| Crystal | Symmetry | Theory | Interconnect figure of merit ρλ [×10⁻¹⁶ Ω m²] |
|---|---|---|---|
| SrPt$_{4}$Zn | Cmmm | ML-DFT (r2SCAN) | 15.3 |
| ScRhPdAl$_{4}$ | P4/mmm | ML-DFT (r2SCAN) | 14.1 |
| LaGa$_{4}$Ag$_{3}$Au$_{3}$ | Pmm2 | ML-DFT (r2SCAN) | 16.5 |
| Sr$_{2}$SbAs$_{2}$ | P4/mbm | ML-r2SCAN+rVV10 | 26.9 |
| Mo$_{2}$MnF$_{3}$ | C2/m | ML-DFT (r2SCAN) | 50.3 |
| Ru$_{2}$Y$_{3}$Pt$_{4}$ | C2/m | ML-DFT (r2SCAN) | 23.0 |
| Mn2Be3B2 | Cmmm | ML-DFT (r2SCAN) | 18.4 |
| La$_{2}$CoAgPd | P2$_{1}$/m | ML-DFT (r2SCAN) | 26.4 |
| Sr$_{3}$Pt$_{4}$Ir$_{2}$As$_{6}$ | Immm | ML-DFT (r2SCAN) | 23.4 |
| SrLi$_{2}$Ga | Pmmn | ML-DFT (r2SCAN) | 24.1 |
| La6Te2AsPO2 | P-1 | ML-r2SCAN+rVV10 | 43.7 |
| Ni$_{6}$CuGa$_{5}$ | Cmmm | ML-DFT (r2SCAN) | 8.2 |
| AgNb$_{2}$Po$_{4}$ | P3m1 | ML-r2SCAN+rVV10 | 37.7 |
| Ca2YHfBi4 | P2/m | ML-r2SCAN+rVV10 | 39.2 |
| CaLaAl$_{5}$Fe$_{3}$Au | Pm | ML-DFT (r2SCAN) | 33.5 |
| AuPt$_{3}$Si$_{2}$ | C2/m | ML-DFT (r2SCAN) | 20.4 |
| Ti5Mn4Mg | P4/mmm | ML-DFT (r2SCAN) | 15.4 |
| Y$_{2}$FePtN | P4/mmm | ML-DFT (r2SCAN) | 18.3 |
| ZrNiP$_{8}$ | P$\bar{3}$1c | ML-DFT (r2SCAN) | 36.2 |
| CaCoRhP$_{2}$ | I$\bar{4}$m2 | ML-DFT (r2SCAN) | 20.9 |
| TiHg2Cd | P4/mmm | ML-DFT (r2SCAN) | 14.3 |
| CaMg$_{3}$In$_{9}$ | C2/m | ML-DFT (r2SCAN) | 13.6 |
| La$_{3}$Al$_{2}$ | Immm | ML-DFT (r2SCAN) | 23.1 |
| Mg$_{2}$IrIn | F$\bar{4}$3m | ML-DFT (r2SCAN) | 9.8 |